Crystal & Functional & Remark & Work of separation [J/m²] \\
\hline
monoclinic Ta2Se3(10-1)/rhombohedral NaBiO3(0001) & ML-r²SCAN+rVV10 & this method failed a lab check & 0.6 \\
cubic PrH2(110)/monoclinic Nb2Se3(10-1) & ML-r²SCAN+rVV10 & this method failed a lab check & 1.3 \\
SiO2(100) [I-42d]/SiO2(110) [I-42d] & ML-r²SCAN+rVV10 & this method failed a lab check & 3.4 \\
orthorhombic WP2(111)/zircon-type ThSiO4(100) & ML-r²SCAN+rVV10 & this method failed a lab check & 1.0 \\
P63/mmc Mg(0001) on Pm-3m SrTiO3(100) & ML-r²SCAN+rVV10 & this method failed a lab check & 1.4 \\
hexagonal Hf(10-10)/hexagonal WSe2(0001) & ML-r²SCAN+rVV10 & this method failed a lab check & 1.4 \\
orthorhombic PdSi(111)/orthorhombic LaYO3(001) & ML-r²SCAN+rVV10 & this method failed a lab check & 1.8 \\
hexagonal Sr(10-10)/tetragonal Bi2O2Te(112) & ML-r²SCAN+rVV10 & this method failed a lab check & 2.0 \\
hexagonal AlN(11-20)/rhombohedral GeTe(11-20) & ML-r²SCAN+rVV10 & this method failed a lab check & 0.9 \\
hexagonal Hf(10-10)/tetragonal Sr3SiO5(100) & ML-r²SCAN+rVV10 & this method failed a lab check & 1.6 \\
Pnma Sr2Ge(001) on I-4 Cu2ZnSnS4(001), fit 3 & ML-r²SCAN+rVV10 & this method failed a lab check & 2.0 \\
R3m BaTiO3(11-20) on Fm-3m Ba2MgWO6(100) & ML-r²SCAN+rVV10 & this method failed a lab check & 1.4 \\
B2 HoHg(100)/cubic TiIr3(100) & ML-r²SCAN+rVV10 & this method failed a lab check & 5.1 \\
B1 MgO(100)/γ-Mg2GeO4(110) & ML-r²SCAN+rVV10 & this method failed a lab check & 1.0 \\
mullite-type Bi2Al4O9(100)/monoclinic MoTe2(001) & ML-r²SCAN+rVV10 & this method failed a lab check & 0.2 \\
tetragonal ThOSe(001)/monoclinic Gd3BiO3(100) & ML-r²SCAN+rVV10 & this method failed a lab check & 0.9 \\
full-Heusler Co2FeAl(110)/SiC(110) [F-43m] & ML-r²SCAN+rVV10 & this method failed a lab check & 3.6 \\
rock-salt ThGe(100)/scheelite-type SrZnF4(112) & ML-r²SCAN+rVV10 & this method failed a lab check & 1.2 \\
hexagonal MoSe2(0001)/cubic Li2Te(110) & ML-r²SCAN+rVV10 & this method failed a lab check & 0.2 \\
hexagonal ZnO(10-10)/rhombohedral MgB9N(0001), lattice match 2 & ML-r²SCAN+rVV10 & this method failed a lab check & 2.3 \\
orthorhombic Ca2Si(100)/hexagonal LiPd(10-10) & ML-r²SCAN+rVV10 & this method failed a lab check & 2.2 \\
P-3m1 Sc2C(0001) on R-3m Ca2PI(10-14), fit 4 & ML-r²SCAN+rVV10 & this method failed a lab check & 1.1 \\
cubic InAs(110)/tetragonal K2HgO2(001) & ML-r²SCAN+rVV10 & this method failed a lab check & 0.2 \\
trigonal MgI2(0001)/tetragonal Ag2BaGeS4(100) & ML-r²SCAN+rVV10 & this method failed a lab check & 0.2 \\